Estimated by a model fitted to DFT

hexagonal C (0001)/orthorhombic Cu3Al (001) | ML-r2SCAN+rVV10 | work of interfacial separation 0.42 J/m²
hexagonal CdSe (0001)A/hexagonal WSe2 (0001) | ML-r2SCAN+rVV10 | work of interfacial separation 0.25 J/m²